We used a machine-learned model to estimate what the named method would give for every value below; these are not calculations or measurements. Some random noise has been added.

Entry for In substituting for Si where TiAl meets Si(110) (remark: an idealized interface): ML-estimated r2SCAN best-site segregation energy (interface minus semiconductor interior) = -1.2 eV.
When interstitial vanadium at the CaSi/Ge(110) interface (remark: an idealized interface) is treated with ML-estimated r2SCAN, the segregation energy per dopant atom is -0.8 eV.
Entry for substitutional S on the Ge site at the boundary between Ge(110) and a film of V3Ge (relaxed from COD 1538974) (remark: an idealized interface): ML-estimated r2SCAN segregation energy (best interface site versus semiconductor bulk, negative values favour pile-up) = -2.8 eV.
With the ML-estimated r2SCAN functional, the segregation energy for one Fe atom in an interstitial position at the interface of HfIr3 on Si(111) (remark: an idealized interface) works out to about -2.3 eV.
ML-estimated HSE06 puts the pair binding energy (energy of the isolated neutral defects minus that of the neutral pair) for Sc occupying one W site next to an extra O atom on the monolayer in monolayer WSe2 at 1.32 eV.
